Machine-learned estimates follow: all values approximate what the named method would give, and none is a calculation or measurement. Some random noise has been added.

Question: For copper (001) on baddeleyite-type zirconia (-111) with C at an areal density of 10.1 nm^-2 between them (remark: not checked against measurements), what is the interfacial work of separation (both surfaces relaxed, impurity retained by the one that binds it more strongly) in ML-r2SCAN? Answer: about 0.17 J/m2.
System: interstitial Cu next to interstitial Sc in 4H-SiC (P63mc); functional: ML-HSE06; binding energy (positive if they attract) (between neutral defects): 1.29 eV.
For the bulk-to-interface segregation energy for the N interstitial at the junction of iridium (fcc) and SiGe (110) (remark: an idealized interface), the ML-r2SCAN value is -1.66 eV.
For the Pt3Sn (111)/lead(II) oxide (001) boundary decorated with H at an areal density of 12.0 nm^-2 (remark: not checked against measurements), we find the ML-r2SCAN relaxed separation energy per unit area to be about 0.10 J/m2.
Within ML-HSE06, the binding energy (positive if they attract) (between neutral defects) for a S-on-O substitution adjacent to Li at an interstitial site in rhombohedral LAO comes to 0.5 eV.
The short answer is that the ML-r2SCAN interface segregation energy for a single Sn atom replacing Si at the interface between titanium digermanide and silicon (111) (remark: an idealized interface) is -0.3 eV.
For a H-for-As substitution neighboring a Cu interstitial in cubic AsGa, the ML-HSE06 binding energy (positive if they attract) (between neutral defects) is 2.3 eV.
Within ML-r2SCAN, the dopant segregation energy for one Ge atom in place of a host Si atom where yttrium (hcp) meets silicon (111) (remark: an idealized interface) comes to about -0.44 eV.
Here the binding energy of the complex for neutral defects (positive = bound) for the boron interstitial adjacent to the molybdenum interstitial in rhombohedral perovskite lanthanum aluminate is given by ML-HSE06 as 1.7 eV.
The ML-HSE06 functional places the binding energy (positive if they attract) (between neutral defects) for Ti on Ce's site next to interstitial B in ceria (CeO2) (Fm-3m) at 2.94 eV.
Using ML-HSE06, we find that the binding energy of the complex for neutral pair from neutral constituents (positive = bound) for the Ag interstitial neighboring a Fe atom occupying an Al lattice site in AlAs is 0.4 eV.
